Estimated by a model fitted to DFT

## polar orthorhombic HfO2, S occupying one O site as a nearest neighbour of I substituting for O
ML-predicted HSE06 results
remark: shallow levels aren't counted
transition level below conduction band (+7/+5): 5.45 eV

## rutile SnO2 (space group P42/mnm), nearest-neighbour configuration of Al at a site normally held by Sn and the Si_Sn substitutional defect
estimated HSE06 results
remark: shallow levels aren't counted
+1/0 ionization level above the VBM: 0.58 eV

## alpha-quartz SiO2, interstitial K next to interstitial K
ML-predicted HSE06 results
energy gain upon K_i(-1) + K_i(+1) → K_i–K_i(0): 2.11 eV

## SiC (space group P63mc), 0 state of N_Si bound to a nearest-neighbour Si vacancy, 4H
ML-estimated r2SCAN results
migration barrier: 6.52 eV

## bixbyite In2O3, Al on In's site next to interstitial N
ML-HSE06 results
binding energy (positive if they attract) (between neutral defects): 0.55 eV

## hafnon, HfSiO4, Ag on Hf's site next to La on Si's site
surrogate HSE06 results
binding energy for E_F pinned at mid-gap: -0.59 eV

## wurtzite GaN, Li on Ga's site next to Te on N's site
ML-predicted HSE06 results
binding energy (attraction positive) for Li_Ga(0) + Te_N(+1) → Li_Ga–Te_N(+1): 3.02 eV

## InP (space group F-43m), Cl migration by the vacancy mechanism, zinc-blende, on P's site, paired with a vacancy of P, charge +3
ML-estimated r2SCAN results
energy barrier for diffusion (excluding formation): 2.22 eV

## monoclinic ZrO2 (space group P21/c), Ga on O's site next to Ga on Zr's site
ML-estimated HSE06 results
remark: shallow levels aren't counted
ε(-2/-3) above the valence band maximum: 4.46 eV

## wurtzite ZnO (space group P63mc), extra, interstitial Fe atom beside Mg in place of one Zn atom
ML-estimated HSE06 results
association energy for Mg_Zn(0) + Fe_i(+3) → Mg_Zn–Fe_i(+3): -0.01 eV

## diamond cubic Si (space group Fd-3m), Se on Si's site next to interstitial Li
ML-predicted HSE06 results
remark: shallow levels aren't counted
transition level below conduction band (+2/+1): 0.96 eV

## monoclinic Ga2O3, substitutional Zn on the Ga site immediately neighbouring In on the Ga sublattice
ML-estimated HSE06 results
binding energy (positive if they attract) (In_Ga(0) + Zn_Ga(0) → In_Ga–Zn_Ga(0)): 0.03 eV

## CdTe (space group F-43m), Cr atom at an interstitial site carrying total charge +3, zinc-blende
ML-predicted r2SCAN results
migration barrier: 1.04 eV

## zinc-blende AlAs (space group F-43m), nearest-neighbor pair of In on the Al site and C in place of one Al atom
ML-predicted HSE06 results
complex binding energy with E_F at mid-gap: 0.19 eV

## zinc-blende BAs, Be_B-Sn_B pair
ML-estimated HSE06 results
binding energy when E_F lies at the valence band's top: 0.45 eV

## diamond-cubic Ge, chlorine interstitial next to a H_i interstitial
ML-predicted HSE06 results
binding energy (Fermi level at the valence band's top): 0.49 eV